Surrogate-model predictions

ML-predicted r2SCAN+rVV10 gives Ta$_{5}$B$_{6}$ (010) [Cmmm] on top of Zr$_{2}$Si (001) [I4/mcm] a work of separation of 4.71 J/m².

ML-predicted r2SCAN+rVV10 predicts that P21/m TaSe3(001) on Fd-3m Ge(111) (remark: this method failed a lab check: work of separation) has a work of separation of 0.96 J/m².

ML-predicted r2SCAN+rVV10 gives Fm-3m Al(110) on P-3m1 PdTe2(0001) a work of separation of 1.08 J/m².

ML-predicted r2SCAN+rVV10 gives YPd$_{3}$ (111) [Pm$\bar{3}$m] on top of RuAl (100) [Pm$\bar{3}$m] a work of separation of 3.72 J/m².